According to ML-HSE06+SOC, the Si1−xSnx (x = 0.0625)/In0.0625Al0.8125Ga0.125As0.4375P0.5625 interface, strained to GaAs (110) (remark: this method failed a lab check) has a VBO (Si0.9375Sn0.0625 relative to In0.0625Al0.8125Ga0.125As0.4375P0.5625) of 0.6 eV.

According to ML-HSE06+SOC, the In0.125Ga0.875As0.625Sb0.375/InP interface, strained to Zn0.625Cd0.375Se (001) (remark: this method failed a lab check) has a VBO (In0.125Ga0.875As0.625Sb0.375 relative to InP) of 0.8 eV.

According to ML-HSE06+SOC, Al0.4375Ga0.5625N/ZnO on ZnO(0001) (remark: this method failed a lab check) has a VBO (Al0.4375Ga0.5625N relative to ZnO) of -0.2 eV.

At the ML-HSE06+SOC level, Al0.125Ga0.875As/Al0.9375Ga0.0625As0.875Sb0.125 on GaAs(110) (remark: this method failed a lab check) shows a VBO (Al0.125Ga0.875As relative to Al0.9375Ga0.0625As0.875Sb0.125) of 0.2 eV.

According to ML-HSE06+SOC, the InAs1−xPx (x = 0.3125)/HgxZn1−xTe (x = 0.25) interface, strained to Zn0.75Cd0.25Te (001) (remark: this method failed a lab check) has a VBO (InAs0.6875P0.3125 relative to Hg0.25Zn0.75Te) of -0.1 eV.

At the ML-HSE06+SOC level, the InP/InxAl1−xSb (x = 0.375) interface, strained to In0.25Al0.75Sb (001) (remark: this method failed a lab check) shows a VBO (InP relative to In0.375Al0.625Sb) of -0.4 eV.

At the ML-HSE06+SOC level, In0.375Ga0.625As/In0.8125Ga0.1875As0.6875P0.3125 on GaAs(001) (remark: this method failed a lab check) shows a VBO (In0.375Ga0.625As relative to In0.8125Ga0.1875As0.6875P0.3125) of 0.0 eV.

According to ML-HSE06+SOC, the InAs1−xPx (x = 0.25)/InxAl1−xAs (x = 0.4375) interface, strained to InP (001) (remark: this method failed a lab check) has a VBO (InAs0.75P0.25 relative to In0.4375Al0.5625As) of 0.3 eV.

According to ML-HSE06+SOC, the InxAl1−xAs (x = 0.4375)/InP interface, strained to GaSb (001) (remark: this method failed a lab check) has a VBO (In0.4375Al0.5625As relative to InP) of 0.1 eV.

At the ML-HSE06+SOC level, the MgxZn1−xO (x = 0.25)/InxGa1−xN (x = 0.1875) interface, strained to ZnO (0001) (remark: this method failed a lab check) shows a VBO (Mg0.25Zn0.75O relative to In0.1875Ga0.8125N) of -0.3 eV.

According to ML-HSE06+SOC, the GaSb/InxAl1−xAs (x = 0.75) interface, strained to InP (001) (remark: this method failed a lab check) has a VBO (GaSb relative to In0.75Al0.25As) of 0.9 eV.

According to ML-HSE06+SOC, the InAs/In0.8125Ga0.1875As0.1875P0.8125 interface, strained to InP (001) (remark: this method failed a lab check) has a VBO (InAs relative to In0.8125Ga0.1875As0.1875P0.8125) of 0.5 eV.

At the ML-HSE06+SOC level, the AlxGa1−xSb (x = 0.5625)/AlAs1−xSbx (x = 0.8125) interface, strained to InAs0.875P0.125 (001) (remark: this method failed a lab check) shows a VBO (Al0.5625Ga0.4375Sb relative to AlAs0.1875Sb0.8125) of 0.3 eV.

According to ML-HSE06+SOC, the In0.5625Al0.4375As0.3125P0.6875/ZnxMg1−xTe (x = 0.875) interface, strained to InP (110) (remark: this method failed a lab check) has a VBO (In0.5625Al0.4375As0.3125P0.6875 relative to Zn0.875Mg0.125Te) of -0.5 eV.

According to ML-HSE06+SOC, In0.375Al0.625As0.625P0.375/In0.4375Ga0.5625P on GaAs(001) (remark: this method failed a lab check) has a VBO (In0.375Al0.625As0.625P0.375 relative to In0.4375Ga0.5625P) of 0.1 eV.

According to ML-HSE06+SOC, the AlAs1−xSbx (x = 0.4375)/In0.125Al0.6875Ga0.1875As0.875P0.125 interface, strained to InP (001) (remark: this method failed a lab check) has a VBO (AlAs0.5625Sb0.4375 relative to In0.125Al0.6875Ga0.1875As0.875P0.125) of 0.2 eV.

At the ML-HSE06+SOC level, the GaAs1−xPx (x = 0.125)/GaAs1−xPx (x = 0.375) interface, strained to Ge (110) (remark: this method failed a lab check) shows a VBO (GaAs0.875P0.125 relative to GaAs0.625P0.375) of 0.1 eV.

According to ML-HSE06+SOC, the CdxZn1−xO (x = 0.25)/GaN interface, strained to AlN (0001) (remark: this method failed a lab check) has a VBO (Cd0.25Zn0.75O relative to GaN) of 0.3 eV.

According to ML-HSE06+SOC, Ge/In0.1875Al0.8125As0.8125Sb0.1875 on In0.5Al0.5As(110) (remark: this method failed a lab check) has a VBO (Ge relative to In0.1875Al0.8125As0.8125Sb0.1875) of 0.9 eV.

At the ML-HSE06+SOC level, the InxGa1−xP (x = 0.1875)/Al0.25Ga0.75As0.625P0.375 interface, strained to Ge (110) (remark: this method failed a lab check) shows a VBO (In0.1875Ga0.8125P relative to Al0.25Ga0.75As0.625P0.375) of -0.1 eV.

At the ML-HSE06+SOC level, the GaAs/InAs interface, strained to InP (001) (remark: this method failed a lab check) shows a VBO (GaAs relative to InAs) of 0.0 eV.

At the ML-HSE06+SOC level, the ZnS1−xTex (x = 0.625)/Cd0.6875Mg0.3125S0.625Se0.375 interface, strained to Zn0.625Cd0.375Se (001) (remark: this method failed a lab check) shows a VBO (ZnS0.375Te0.625 relative to Cd0.6875Mg0.3125S0.625Se0.375) of 1.2 eV.

According to ML-HSE06+SOC, the GaSb/AlAs1−xSbx (x = 0.25) interface, strained to In0.9375Ga0.0625As (001) (remark: this method failed a lab check) has a VBO (GaSb relative to AlAs0.75Sb0.25) of 0.7 eV.

According to ML-HSE06+SOC, the Hg0.6875Zn0.3125Se0.0625Te0.9375/HgxMg1−xTe (x = 0.5625) interface, strained to CdTe (001) (remark: this method failed a lab check) has a VBO (Hg0.6875Zn0.3125Se0.0625Te0.9375 relative to Hg0.5625Mg0.4375Te) of 0.4 eV.